According to ML-r2SCAN+rVV10 with HSE06 band edges, the X2 oxyorthosilicate-structured Y2SiO5 (001)–Ga (010) interface has a Schottky barrier to the conduction band of 3.02 eV.
At the ML-r2SCAN meta-GGA level, a ZrVSi/InP (110) Schottky junction shows an energy per unit interface area of -0.04 J m⁻².